ML estimates (not first-principles results):

Compound & Method & Remark & Result \\
\hline
GaN covered by Y0.5Si0.5O0.39N0.91 & ML-r2SCAN with hybrid band edges & a learned potential made the glass; this method failed a lab check & ΔEc (Y0.5Si0.5O0.39N0.91 relative to GaN) 1.40 eV \\
amorphous Ga0.9Ge0.1O1.33N0.15 on InGaAs2 & ML-r2SCAN with hybrid band edges & a learned potential made the glass; this method failed a lab check & ΔEc (Ga0.9Ge0.1O1.33N0.15 relative to InGaAs2) 0.75 eV \\
InP covered by Al0.5Ti0.5O1.27N0.32 & ML-r2SCAN with hybrid band edges & a learned potential made the glass; this method failed a lab check & ΔEc (Al0.5Ti0.5O1.27N0.32 relative to InP) 1.45 eV \\
GaN covered by BaO & ML-r2SCAN with hybrid band edges & a learned potential made the glass; this method failed a lab check & ΔEc (BaO relative to GaN) 0.70 eV \\
1L MoS2 covered by Sm0.8Si0.2O1.37N0.15 & ML-r2SCAN with hybrid band edges & a learned potential made the glass; this method failed a lab check; 4f levels left out & ΔEc (Sm0.8Si0.2O1.37N0.15 relative to MoS2) 3.16 eV \\
1L WSe2 covered by P0.5Sc0.5O1.71N0.19 & ML-r2SCAN with hybrid band edges & a learned potential made the glass; this method failed a lab check & ΔEc (P0.5Sc0.5O1.71N0.19 relative to WSe2) 1.92 eV \\
amorphous La0.8P0.2O1.5 on Si & ML-r2SCAN with hybrid band edges & a learned potential made the glass; this method failed a lab check & ΔEc (La0.8P0.2O1.5 relative to Si) 2.33 eV \\
4H-SiC covered by Nd0.9Sr0.1O1.45 & ML-r2SCAN with hybrid band edges & a learned potential made the glass; this method failed a lab check; 4f levels left out & ΔEc (Nd0.9Sr0.1O1.45 relative to 4H-SiC) -0.36 eV \\
1L MoTe2 covered by Sc0.8Al0.2O1.5 & ML-r2SCAN with hybrid band edges & a learned potential made the glass; this method failed a lab check & ΔEc (Sc0.8Al0.2O1.5 relative to MoTe2) 2.26 eV \\
amorphous Sc0.6La0.4O1.5 on GaN & ML-r2SCAN with hybrid band edges & a learned potential made the glass; this method failed a lab check & ΔEc (Sc0.6La0.4O1.5 relative to GaN) 1.74 eV \\
amorphous Ti0.7Si0.3O1.22N0.52 on GaN & ML-r2SCAN with hybrid band edges & a learned potential made the glass; this method failed a lab check & ΔEc (Ti0.7Si0.3O1.22N0.52 relative to GaN) 0.69 eV \\
4H-SiC covered by La0.9Sc0.1O1.5 & ML-r2SCAN with hybrid band edges & a learned potential made the glass; this method failed a lab check & ΔEc (La0.9Sc0.1O1.5 relative to 4H-SiC) 0.14 eV \\
Ga2AsSb covered by TaO2.14N0.24 & ML-r2SCAN with hybrid band edges & a learned potential made the glass; this method failed a lab check & ΔEc (Ta1O2.14N0.24 relative to Ga2AsSb) 1.39 eV \\
amorphous Hf0.6N0.4O2.2 on Ga2AsP & ML-r2SCAN with hybrid band edges & a learned potential made the glass; this method failed a lab check & ΔEc (Hf0.6N0.4O2.2 relative to Ga2AsP) 1.16 eV \\
amorphous Si0.9B0.1O1.19N0.51 on GaN & ML-r2SCAN with hybrid band edges & a learned potential made the glass; this method failed a lab check & ΔEc (Si0.9B0.1O1.19N0.51 relative to GaN) 3.55 eV \\
amorphous Ti0.9Si0.1O2 on GaSb & ML-r2SCAN with hybrid band edges & a learned potential made the glass; this method failed a lab check & ΔEc (Ti0.9Si0.1O2 relative to GaSb) 0.89 eV \\
GaN covered by Ba0.7Be0.3O & ML-r2SCAN with hybrid band edges & a learned potential made the glass; this method failed a lab check & ΔEc (Ba0.7Be0.3O1 relative to GaN) 1.10 eV \\
amorphous La0.9Mg0.1O1.45 on Si & ML-r2SCAN with hybrid band edges & a learned potential made the glass; this method failed a lab check & ΔEc (La0.9Mg0.1O1.45 relative to Si) 1.83 eV \\
GaN covered by Ga2B2O7 & ML-r2SCAN with hybrid band edges & a learned potential made the glass; this method failed a lab check & ΔEc (Ga2B2O7 relative to GaN) 2.14 eV \\
GaN covered by Ti0.9Zn0.1O1.9 & ML-r2SCAN with hybrid band edges & a learned potential made the glass; this method failed a lab check & ΔEc (Ti0.9Zn0.1O1.9 relative to GaN) 0.68 eV \\
Si covered by Si0.7Sc0.3O1.85 & ML-r2SCAN with hybrid band edges & a learned potential made the glass; this method failed a lab check & ΔEc (Si0.7Sc0.3O1.85 relative to Si) 2.45 eV \\
GaN covered by MnO & ML-r2SCAN with hybrid band edges & a learned potential made the glass; this method failed a lab check & ΔEc (MnO relative to GaN) 0.41 eV \\
GaN covered by Zn0.7Ti0.3O1.11N0.12 & ML-r2SCAN with hybrid band edges & a learned potential made the glass; this method failed a lab check & ΔEc (Zn0.7Ti0.3O1.11N0.12 relative to GaN) 0.51 eV \\
4H-SiC covered by Ga0.6Al0.4O1.5 & ML-r2SCAN with hybrid band edges & a learned potential made the glass; this method failed a lab check & ΔEc (Ga0.6Al0.4O1.5 relative to 4H-SiC) -0.46 eV \\
3C-SiC covered by Si0.8Zn0.2O1.8 & ML-r2SCAN with hybrid band edges & a learned potential made the glass; this method failed a lab check & ΔEc (Si0.8Zn0.2O1.8 relative to 3C-SiC) 2.80 eV \\
amorphous Si0.7Al0.3O1.59N0.18 on monolayer WSe2 & ML-r2SCAN with hybrid band edges & a learned potential made the glass; this method failed a lab check & ΔEc (Si0.7Al0.3O1.59N0.18 relative to WSe2) 1.91 eV \\
Si covered by Si0.9La0.1O1.42N0.35 & ML-r2SCAN with hybrid band edges & a learned potential made the glass; this method failed a lab check & ΔEc (Si0.9La0.1O1.42N0.35 relative to Si) 2.52 eV \\
4H-SiC covered by Si0.8Pr0.2O1.9 & ML-r2SCAN with hybrid band edges & a learned potential made the glass; this method failed a lab check; 4f levels left out & ΔEc (Si0.8Pr0.2O1.9 relative to 4H-SiC) 2.42 eV \\
InAs covered by Sr0.8Hf0.2O1.2 & ML-r2SCAN with hybrid band edges & a learned potential made the glass; this method failed a lab check & ΔEc (Sr0.8Hf0.2O1.2 relative to InAs) 2.83 eV \\
amorphous Ta0.8Ti0.2O2.4 on monolayer WSe2 & ML-r2SCAN with hybrid band edges & a learned potential made the glass; this method failed a lab check & ΔEc (Ta0.8Ti0.2O2.4 relative to WSe2) 0.10 eV \\
4H-SiC covered by Si0.9Ho0.1O1.95 & ML-r2SCAN with hybrid band edges & a learned potential made the glass; this method failed a lab check; 4f levels left out & ΔEc (Si0.9Ho0.1O1.95 relative to 4H-SiC) 2.66 eV \\
InGaSb2 covered by Hf2P2O9 & ML-r2SCAN with hybrid band edges & a learned potential made the glass; this method failed a lab check & ΔEc (Hf2P2O9 relative to InGaSb2) 3.94 eV \\